All values below are estimates from a machine-learned model of what the named method would give, not calculations or measurements. Some random noise has been added.

For the S<sub>O</sub>-Te<sub>O</sub> associate in rutile germanium dioxide (P4<sub>2</sub>/mnm), ML-predicted hybrid DFT (HSE06) gives the pairing energy for neutral defects (positive means attraction) as 0.06 eV.
Note that the ML-predicted hybrid DFT (HSE06) pair binding energy (neutral pair from neutral constituents, positive = bound) for W on Ge's site next to interstitial Nb in diamond-cubic Ge (Fd-3m) is 2.3 eV.
Within the ML-predicted hybrid DFT (HSE06) approximation, the binding energy Eb (positive if bound) for neutral defects for O at an interstitial site complexed with Co incorporated on the Ge sublattice in zinc-blende SiGe (F-43m, atomically ordered alloy) takes the value 0.7 eV.
For Bi(0001)/corundum-structured Al₂O₃(0001) with Cl at a coverage of 2.14 ML between film and substrate (remark: this method failed a lab check: a work of adhesion's change between two substrates), ML-predicted r2SCAN+rVV10 gives the relaxed separation energy per unit area as 0.7 J m⁻².
With exchange and correlation described by ML-predicted hybrid DFT (HSE06), the binding energy (positive if they attract) (between neutral defects) for a native O interstitial complexed with interstitial vanadium in disilicon dinitride oxide (Si<sub>2</sub>N<sub>2</sub>O) (Cmc2<sub>1</sub>) is 5.7 eV.
The predicted best-site segregation energy for Cl at an interstitial site in the interfacial region of Hf₂Cu/Si(110) (remark: an idealized interface), using ML-predicted DFT (r2SCAN), is -3.7 eV.
According to ML-predicted hybrid DFT (HSE06), the binding energy of the complex for neutral pair from neutral constituents (energy cost of separating the pair) for In on Y's site next to interstitial Al in cubic Y2O3 (Ia-3) equals 1.6 eV.
The relaxed work of separation that ML-predicted DFT (r2SCAN) assigns to a film of Cr(110) on NiGe(210) with an amount of B equivalent to 0.69 ML at the interface (remark: not checked against measurements) is 2.7 J m⁻².
